Output of a DFT surrogate for real and hypothetical materials (not simulated directly):

Calculations on La5CdGe (P4/mmm, tetragonal) with ML-r²SCAN yield a ρ(300 K) of 126 μΩ·cm.